Rough figures, taken from calculations and perturbed at random

{"compound": "α-Al2O3", "space_group": "R-3c", "system": "C atom occupying an O site next to a Ti atom occupying an Al site", "method": "approximate HSE06", "remark": "C_O–Ti_Al(+4) may not be converged", "fixed-charge binding energy (q = +4) [eV]": -0.8}